* TiAu$_2$Ca$_5$ (P-43m): ML-DFT (r2SCAN) Θ$_D$ 200 K
* Ca3Al4Cr2O12 (C2/m): ML-r²SCAN+U Θ$_D$ 650 K
* AgV$_4$SnSe$_8$ (F-43m): ML-DFT (r2SCAN) Θ$_D$ 240 K
* ScCo$_2$PdB (P4/mmm): ML-DFT (r2SCAN) Θ$_D$ 461 K
* Rb$_2$(BF$_4$)F (Cm): ML-r²SCAN+rVV10 Θ$_D$ 212 K
* La$_3$Mg$_3$Zr$_3$Ga$_{11}$Ag$_3$ (Pbcm): ML-DFT (r2SCAN) Θ$_D$ 337 K
* Fe7Au (Pmm2): ML-DFT (r2SCAN) Θ$_D$ 335 K
* Cs2AlC2 (P-3m1): ML-DFT (r2SCAN) Θ$_D$ 189 K
* GaHf$_2$TaO$_8$ (I-42m): ML-DFT (r2SCAN) Θ$_D$ 379 K
* IrNi₄Sm (F4̄3m): ML-DFT (r2SCAN) Θ$_D$ 356 K
* NiIr2O6 (P42/mnm): ML-DFT (r2SCAN) Θ$_D$ 496 K
* TaTl$_6$Co$_2$O$_{15}$ (Pca2$_1$): ML-DFT (r2SCAN) Θ$_D$ 352 K
* LiTbO$_2$ (Pnma): ML-DFT (r2SCAN) Θ$_D$ 431 K
* Mg$_4$CrPtRh$_4$ (C2/m): ML-DFT (r2SCAN) Θ$_D$ 386 K
* Tl2PdF6 (Fm-3m): ML-DFT (r2SCAN) Θ$_D$ 147 K
* HfCuPd (P4/nmm): ML-DFT (r2SCAN) Θ$_D$ 297 K
* La$_3$Lu$_3$Ni$_9$B$_{12}$Pt$_4$ (P-3m1): ML-DFT (r2SCAN) Θ$_D$ 398 K
* LiCuNbO$_4$ (P3$_1$12): ML-DFT (r2SCAN) Θ$_D$ 504 K
* SbTi$_5$(PO$_4$)$_6$ (P1): ML-r²SCAN+U Θ$_D$ 509 K
* Sc$_5$Ni$_9$Zn$_7$ (P-6): ML-DFT (r2SCAN) Θ$_D$ 345 K
* Hf$_{24}$ZnGe$_{15}$ (Imm2): ML-DFT (r2SCAN) Θ$_D$ 333 K
* Co$_2$TiMn (Fm-3m): ML-DFT (r2SCAN) Θ$_D$ 530 K
* Ni4CuSn (C2/m): ML-DFT (r2SCAN) Θ$_D$ 370 K
* LaS$_{12}$ (P2$_1$/m): ML-DFT (r2SCAN) Θ$_D$ 189 K